Surrogate-model predictions

Ba<sub>3</sub>As<sub>2</sub>O<sub>8</sub> (0001) with a RbDyO<sub>2</sub> (0001) overlayer by surrogate r²SCAN+rVV10 -> work per unit area to separate the interface into two free surfaces 0.6 J m-2